These calculated values have been blurred a little, so none is exact

approximate HSE06 gives a complex of Si on the Ga site and an extra, interstitial F atom in wurtzite GaN (space group P63mc) (remark: Si_Ga–F_i(+2) can rearrange into a lower defect; F_i can rearrange into a lower defect) a complex binding energy for total charge +2 of 0.08 eV.
approximate HSE06 predicts that the As_Ga-As_Ga complex in zinc-blende GaAs (space group F-43m) has a binding energy for As_Ga(+1) + As_Ga(+2) → As_Ga–As_Ga(+3) of -0.8 eV.
approximate HSE06 gives Ga on Al's site next to a vacancy of N in w-AlN a transition level above valence band (-1/-2) of 5.46 eV.
approximate HSE06 gives Al on the Hf site next to Al on the Zr site in HfZrO4 (space group Pc) (an ordered alloy) a binding energy (positive if they attract) (Al_Hf(-1) + Al_Zr(-1) → Al_Hf–Al_Zr(-2)) of 0.27 eV.
approximate HSE06 gives W(i)(0) in Ge (diamond-cubic) (remark: At the highest saddle the closed shell isn't the lowest electronic state; If the spin changes on the way, to 2 unpaired electrons, the barrier in r2SCAN in the smaller cell could be as low as 0.76 eV; If the spin changes on the way, to 4 unpaired electrons, the barrier in r2SCAN in the smaller cell could be as low as 0.84 eV) an activation energy for migration (in all three dimensions) of 1.44 eV.
approximate HSE06 predicts that a Sb_Si substitution beside antimony replacing a silicon atom in zinc-blende SiGe (an ordered alloy) has a E_B (neutral) of -0.41 eV.
approximate HSE06 gives Hf on Al's site next to Si on Al's site in rhombohedral LaAlO3 a complex binding energy with E_F at the valence band's top of -0.2 eV.
approximate HSE06 gives silicon substituting for nitrogen paired with a missing nitrogen atom in β-Si3N4 (space group P63/m) a +3/+2 level relative to the VBM of 0.07 eV.
approximate HSE06 gives a single Sc atom replacing Zr and one Sc atom in place of a host Zr atom side by side in monoclinic ZrO2 a binding energy of the complex formed via Sc_Zr(0) + Sc_Zr(0) → Sc_Zr–Sc_Zr(0) of 1.14 eV.
approximate HSE06 gives C at an interstitial site directly beside Au substituting for Si in diamond cubic Si (space group Fd-3m) (remark: Au_Si–C_i(-1) can rearrange into a lower defect; Au_Si–C_i can rearrange into a lower defect) a 0/-1 charge-state transition energy above the VBM of 0.54 eV.
approximate HSE06 predicts that the Zn_Al-V_Al complex in alpha-Al2O3 (space group R-3c) (remark: Zn_Al–v_Al(-4) may not be converged; Zn_Al–v_Al can rearrange into a lower defect) has a -3/-4 thermodynamic level (from VBM) of 2.9 eV.
approximate HSE06 gives the Al_Si-Al_Si pair in zircon (ZrSiO4) a binding energy (positive if they attract) (Al_Si(-1) + Al_Si(-1) → Al_Si–Al_Si(-2)) of -0.2 eV.